## La2MnGaO6 in R-3
ML-DFT (r2SCAN) results
predicted bandgap energy: 0.41 eV